Estimates from a network trained on simulations for real and hypothetical materials.

Within ML-RPBE, the (01-2) surface plane of Pb5W3O19 (space group P-1, no. 2) is found to have a ΔE_H (RPBE) of -1.95 eV.

Within ML-PBEsol, the (100) surface plane of Sr15ErCu4Si18Ge2 (space group P42/mnm, no. 136) is found to have an E_surf of 0.88 J/m².

a CuPd (110) coating on KCl (001) (rock salt structure) was studied in ML-r2SCAN+rVV10 with HSE06 band edges, where its n-SBH equals 2.90 eV.

Within ML-r2SCAN+rVV10 with HSE06 band edges, Fm-3m Au(111) on R3m BaTiO3(11-20) (remark: this method failed a lab check) is found to have an n-SBH of 0.81 eV.

RbH2I (space group Pmmn) was studied in ML-r2SCAN+rVV10, where its effective hole mass equals 2.32 m_e.

Within ML-r2SCAN+rVV10, amorphous Y63Ni37 oxide (remark: a learned potential made the glass) is found to have a formation energy of -3.15 eV per atom.

Within ML-r2SCAN+rVV10, VS2/α-In2Se3 monolayer (tetrahedral In down) is found to have a rigid work of separation of 0.25 J/m².

The (001) surface plane of Pb5O4 (space group Pmmn, no. 59) was studied in ML-r2SCAN, where its E_surf equals 0.11 J/m².

a Sc (0001) coating on Al-terminated LiAlO2 (101) (γ-LiAlO2 structure) was studied in ML-r2SCAN+rVV10 (remark: this method failed a lab check), where its reversible work per unit area to separate the interface into two free surfaces equals 2.56 J/m².

Br-doped Au at 450 K was studied in ML-r2SCAN, where its Gibbs free energy of grain boundary segregation equals -0.61 eV.

Ag_i migration in AgBS2 (space group I-42d, no. 122) (ion charge: 1, path: the easiest) was studied in ML-HSE06 on a learned potential's paths, where its migration energy ΔEm equals 0.03 eV.

Within ML-r2SCAN, SmCo3Ni2 (space group P6/mmm) is found to have a plasma frequency of 4.09 eV.

VSi2 on top of c-BN (110) was studied in ML-r2SCAN with HSE06 band edges (remark: this method failed a lab check), where its n-SBH equals 2.96 eV.

Within ML-r2SCAN with HSE06's shift, amorphous Hf51Al49 oxynitride with 46% N (remark: a learned potential made the glass; this method failed a lab check) is found to have an estimated E_Tauc of 3.70 eV.

Within ML-r2SCAN, Ra3PbO4 (space group Pmn21) is found to have a shear modulus G of 17.4 GPa.

Within ML-HSE06 + spin-orbit coupling, Al0.3125Ga0.6875As0.0625P0.9375/GaAs0.8125P0.1875 on Sn(110) (remark: this method failed a lab check) is found to have a conduction band offset of GaAs0.8125P0.1875 with respect to Al0.3125Ga0.6875As0.0625P0.9375 of -0.25 eV.